These calculated values have been blurred a little, so none is exact

Formula, Case, Functional, E_CBM - E(2+/+) [eV]
alpha-Al₂O₃, Ge_Al-N_O, approximate hybrid DFT (HSE06), 7.2